triclinic RuTe7S4O28 [P1] / ML-r2SCAN+rVV10 / formation energy: -1.19 eV per atom
In7AlAs8 [P213] / ML-r2SCAN+rVV10 / formation energy: -0.35 eV per atom
orthorhombic Mo8Ni3BaO28 [Pbcm] / ML-DFT-r2SCAN / formation energy: -2.05 eV per atom
Mg15Sc6Mn6Al3Au10 [P1] / ML-DFT-r2SCAN / formation energy: -0.45 eV per atom
monoclinic In2Na2Te3 [C2/m] / ML-DFT-r2SCAN / formation energy: -0.77 eV per atom
triclinic NbZr8Y7N16 [P-1] / ML-DFT-r2SCAN / formation energy: -1.90 eV per atom
Cs2BaMgI6 [R3] / ML-DFT-r2SCAN / formation energy: -1.67 eV per atom
monoclinic TaSn2S2 [Cm] / ML-r2SCAN+rVV10 / formation energy: -0.69 eV per atom
tetragonal Zn2K3Cl2F5 [I4/mmm] / ML-r2SCAN+rVV10 / formation energy: -2.64 eV per atom
orthorhombic CsAsO3 [Pbcm] / ML-r2SCAN0 / formation energy: -1.71 eV per atom
monoclinic La4SbAsSe2 [P2/m] / ML-r2SCAN+rVV10 / formation energy: -2.00 eV per atom
monoclinic Dy6Si5B10Pt9 [C2/m] / ML-DFT-r2SCAN / formation energy: -0.90 eV per atom
tetragonal Pt12Cu6Ga2Zn7Al4 [P4/mmm] / ML-DFT-r2SCAN / formation energy: -0.58 eV per atom
Cu2C [Cmcm] / ML-DFT-r2SCAN / formation energy: 0.26 eV per atom
rhombohedral Ga8Si3Rh9C [R-3m] / ML-DFT-r2SCAN / formation energy: -0.56 eV per atom
monoclinic GaCa2Si [P2_1/m] / ML-DFT-r2SCAN / formation energy: -0.58 eV per atom